- orthorhombic Ag3PS4(110) grown on cubic Li2AgSb(110): ML-r2SCAN+rVV10 interfacial dipole energy 0.25 eV
- face-centered cubic Pt(111) grown on trigonal SnS2(0001): ML-r2SCAN+rVV10 interfacial dipole energy 0.27 eV
- monoclinic Lu2WO6(101) grown on cubic RbI(110): ML-r2SCAN+rVV10 interfacial dipole energy 0.91 eV
- ζ-Fe2N-type W2C(010) grown on rhombohedral Ba3W2O9(01-12): ML-r2SCAN+rVV10 interfacial dipole energy 1.43 eV
- R-3m KPrS2(10-11) on F-43m ZnSe(110): ML-r2SCAN+rVV10 interfacial dipole energy -1.50 eV
- trigonal MgCl2(0001) grown on cubic In2O3(100): ML-r2SCAN+rVV10 interfacial dipole energy -0.40 eV
- tetragonal TiAl3(101) grown on cubic SiC2N4(111): ML-r2SCAN+rVV10 interfacial dipole energy 0.78 eV
- cubic GaSb(110) grown on tetragonal Ag2BaGeS4(001): ML-r2SCAN+rVV10 interfacial dipole energy 0.20 eV
- R-3m AgScO2(01-12) on R3m KBrO3(11-20): ML-r2SCAN+rVV10 interfacial dipole energy 0.70 eV
- body-centered cubic Mo(110) grown on orthorhombic Sn2S3(001): ML-r2SCAN+rVV10 interfacial dipole energy -0.23 eV
- t-ZrO2(001) grown on orthorhombic CdP2(100): ML-r2SCAN+rVV10 interfacial dipole energy 0.23 eV
- Cmcm La3TaO7(001) on F-43m GaP(100): ML-r2SCAN+rVV10 interfacial dipole energy -1.62 eV
- hexagonal K3Sb(10-11) grown on hexagonal MoTe2(0001): ML-r2SCAN+rVV10 interfacial dipole energy -1.90 eV
- Ccce AuSn4(110) on F-43m CdTe(110): ML-r2SCAN+rVV10 interfacial dipole energy -0.35 eV
- P-4m2 InGaSb2(100) [zincblende (110)] on I-42d CuInTe2(001): ML-r2SCAN+rVV10 interfacial dipole energy -0.89 eV
- tetragonal Na2HgO2(001) grown on cubic CdF2(111): ML-r2SCAN+rVV10 interfacial dipole energy -1.18 eV